Approximate values from a learned model for materials that may not exist.

We ran ML-GGA-PBEsol on Ta₄SiSe₄ (space group Pbam) and found that its shear modulus is 19.3 GPa. When intermetallic LuHgIn (space group P6₃mc) is calculated with ML-r²SCAN, the shear modulus is 42.0 GPa. We ran ML-r²SCAN on Zr3CoY (space group Pm-3m) and found that its shear modulus is 36.8 GPa. We ran ML-r²SCAN on intermetallic HfMoSn (space group I4mm) and found that its shear modulus is 90 GPa. We ran ML-r²SCAN on TlPbBiCd₃In₂O₁₂ (space group R3) and found that its shear modulus is 52 GPa. We ran ML-r2SCAN+rVV10 on RaAgCuRhSe4 (space group I-4) and found that its shear modulus is 15.8 GPa. We ran ML-r2SCAN+rVV10 on WAs₂O₈ (space group P1̄) and found that its shear modulus is 38.0 GPa. We ran ML-r²SCAN on Y6Mg2Zn4Ir3Pt3 (space group P-1) and found that its shear modulus is 32.8 GPa. When Ho₃CP (space group Pm3̄m) is calculated with ML-r2SCAN+rVV10, the shear modulus is 75 GPa. When tin vanadium oxide (SnVO₃) (space group Pm3̄m) is calculated with ML-r2SCAN+U, the shear modulus is 86 GPa. When YMg₁₅ScSi₇O₃₂ (space group Cm) is calculated with ML-r2SCAN+D4, the shear modulus is 94 GPa. We ran ML-r²SCAN on Y3ZrSb6As2 (space group Cmm2) and found that its shear modulus is 40.3 GPa. We ran ML-r²SCAN on Mg32Cu12Ag4SbP3 (space group I-4m2) and found that its shear modulus is 34.2 GPa. We ran ML-r²SCAN on strontium calcium scandium oxide (SrCaSc₂O₅) (space group P2₁/c) and found that its shear modulus is 67 GPa. When ruthenium boride (Ru₂B₃) (space group P6̄m2) is calculated with ML-r²SCAN, the shear modulus is 196 GPa. When KZr₅O₂Cl₄ (space group R3̄m) is calculated with ML-r²SCAN, the shear modulus is 24.0 GPa.